Machine-learning estimates, not calculations

bixbyite In2O3, sodium–yttrium complex (NaIn–YIn) by estimated HSE06 hybrid DFT (remark: shallow levels aren't counted) → donor level (1+/0) above E_v 0.38 eV
monoclinic HfO2 (space group P2_1/c, no. 14), magnesium–manganese complex (MgHf–MnHf) by surrogate HSE06 hybrid DFT (remark: shallow levels aren't counted) → triple acceptor level (2−/3−) above E_v 2.35 eV
fluorite CaF2, silver–tin complex (AgCa–SnCa) by surrogate HSE06 hybrid DFT → pairing energy for (Ag_{Ca}-Sn_{Ca})³⁺ from Ag_{Ca}¹⁺ + Sn_{Ca}²⁺ (isolated defects minus complex) -0.3 eV
hexagonal La2O3, magnesium–vacancy complex (MgLa–VLa) by ML-HSE06 hybrid DFT → pairing energy for (Mg_{La}-V_{La})²⁻ from Mg_{La}¹⁻ + V_{La}¹⁻ (isolated defects minus complex) 0.44 eV